RbCoBi2Se5 in Pnma, temperature: 300
functional: ML-r²SCAN+rVV10
mean κ_lat at 300 K with no phonon–isotope scattering (r2SCAN phonon BTE): 0.69 W/m-K

CdCO3 in R-3c, for T = 300 K
functional: ML-r²SCAN
isotopically pure κ_ph: 4.4 W/m-K

Ge3N4 in P-1
functional: ML-r²SCAN
mean κ_lat at 300 K with no phonon–isotope scattering (r2SCAN phonon BTE): 45 W/m-K

W3MoTe2Se6 in R-3m, for T = 300 K
functional: ML-r²SCAN
isotopically pure κ_ph: 28.4 W/m-K

Sr2Al2S5 in P-3m1
functional: ML-r²SCAN+rVV10
mean κ_lat at 300 K with no phonon–isotope scattering (r2SCAN phonon BTE): 6.6 W/m-K

Sr6CdHf(BO3)6 in R-3, for T = 300 K
functional: ML-r²SCAN
isotopically pure κ_ph: 1.48 W/m-K

K2In2Se3 in C2/m, for T = 300 K
functional: ML-r²SCAN+rVV10
isotopically pure κ_ph: 1.44 W/m-K

MgSn2S5 in Pccn
functional: ML-r²SCAN
mean κ_lat at 300 K with no phonon–isotope scattering (r2SCAN phonon BTE): 3.4 W/m-K

SrZr2O5 in P63, temperature: 300
functional: ML-r²SCAN
mean κ_lat at 300 K with no phonon–isotope scattering (r2SCAN phonon BTE): 2.60 W/m-K

SrSc2S4 in I-42d
functional: ML-r²SCAN
mean κ_lat at 300 K with no phonon–isotope scattering (r2SCAN phonon BTE): 1.55 W/m-K

BaBrF5 in P212121, at 300 K
functional: ML-r²SCAN+U
isotopically pure κ_ph: 0.85 W/m-K

Na4MnO4 in P-421c, at 300 K
functional: ML-r²SCAN+U
isotopically pure κ_ph: 2.15 W/m-K

Cs4PtTe in P4/mmm, temperature: 300
functional: ML-r²SCAN
mean κ_lat at 300 K with no phonon–isotope scattering (r2SCAN phonon BTE): 0.63 W/m-K

MgHg2BeS4 in I-4
functional: ML-r²SCAN
mean κ_lat at 300 K with no phonon–isotope scattering (r2SCAN phonon BTE): 1.27 W/m-K

LaUO4 in I41/amd, temperature: 300
functional: ML-r²SCAN
mean κ_lat at 300 K with no phonon–isotope scattering (r2SCAN phonon BTE): 9.0 W/m-K

Ba4SiP4 in P42/nmc, at 300 K
functional: ML-r²SCAN+rVV10
isotopically pure κ_ph: 2.10 W/m-K

CsLaTe2 in R-3m
functional: ML-r²SCAN
mean κ_lat at 300 K with no phonon–isotope scattering (r2SCAN phonon BTE): 1.93 W/m-K

Li7NbO6 in P1, temperature: 300
functional: ML-r²SCAN
mean κ_lat at 300 K with no phonon–isotope scattering (r2SCAN phonon BTE): 3.06 W/m-K

K2CaI2Cl2 in I4/mmm, for T = 300 K
functional: ML-r²SCAN+rVV10
isotopically pure κ_ph: 0.77 W/m-K

NaBi3Gd(GeO4)3F in P-3, for T = 300 K
functional: ML-r²SCAN
isotopically pure κ_ph: 1.46 W/m-K

Ca3ScPS3 in P4/mmm
functional: ML-r²SCAN+rVV10
mean κ_lat at 300 K with no phonon–isotope scattering (r2SCAN phonon BTE): 10.3 W/m-K

Li3Zr2GaF12 in R3, for T = 300 K
functional: ML-r²SCAN
isotopically pure κ_ph: 0.85 W/m-K

BaZnSn3O8 in P-1, for T = 300 K
functional: ML-r²SCAN
isotopically pure κ_ph: 5.2 W/m-K

SnBi4MoO11 in Pba2, temperature: 300
functional: ML-r²SCAN
mean κ_lat at 300 K with no phonon–isotope scattering (r2SCAN phonon BTE): 1.30 W/m-K